We used a machine-learned model to estimate what the named method would give for every value below; these are not calculations or measurements. Some random noise has been added.

[estimated r²SCAN] The segregation energy (negative when the best interface site is more stable than a site inside the semiconductor) for the Sc interstitial at the interface of Si(110) with an overlayer of SrGe (remark: an idealized interface) is -1.3 eV.
Within the estimated r²SCAN approximation, the solute segregation energy (energy with the dopant at its preferred interface site less that with it in the semiconductor) for In on a host lattice site at the interface between TiB and Si(100) (remark: an idealized interface) takes the value -1.3 eV.
The segregation energy for the a-Al2Ti2O7/Si(100) heterointerface hosting a single B atom replacing Si (remark: an idealized interface; a learned potential made the glass), according to estimated r²SCAN, is about -0.22 eV.
Turning to the N-on-Ge substitution in the interfacial region of NiSi/Ge(111) (remark: an idealized interface), the estimated r²SCAN interface segregation energy (lowest-energy interface site minus semiconductor bulk site) amounts to -1.8 eV.
Estimated r²SCAN bulk-to-interface segregation energy for interstitial vanadium at the boundary between Ge(100) and a film of Sc (remark: an idealized interface): about -1.63 eV.
When S at a site normally held by Ge at the boundary between Ge(110) and a film of La (fcc) (remark: an idealized interface) is treated with estimated r²SCAN, the minimum segregation energy (interface minus semiconductor interior, at the most favourable site) is -3.75 eV.
As for the Ta2Ni (relaxed from COD 1524530)/Ge(100) heterointerface hosting the Ru_i defect (remark: an idealized interface), the segregation energy with estimated r²SCAN comes out at about -3.29 eV.
